Formula  Symmetry  Method  Theoretical maximum power conversion efficiency of a 0.5 μm thick solar cell from direct absorption [%]
Cs₂TlMnF₆  Pm  ML-r²SCAN shifted to the HSE06 gap  0.4
Ag₂SbPS₄  Cm  ML-r²SCAN shifted to the HSE06 gap  16.9